Estimates, from a fitted model

# ML-estimated band gap energy [eV]
Cu3NbS3.94Se0.06 is 2.57
Na2SiWO6 is 3.82
Zn0.99Te0.01O is 3.17
Mg3Sb1.12Bi0.88 is 0.22
NiGe1.8C0.2O5 is 3.98
ZnW0.29Mo0.71O4 is 3.48
magnesium hafnate (space group R-3) is 6.49
NaAlS2 (space group P21/c) is 4.36
Al12.8B0.2Ag3S21 (space group Cm) is 3.39
Cs2K2TiO4 is 4.15
Ge3As4O12 is 4.57
Cl6Sn4S is 2.94
TbC6I5O2 is 2.59
AgBi(GeS3)2 is 1.71
Sn0.8Ca0.2S is 1.20
BaAl2Si0.97P0.03S6 is 4.01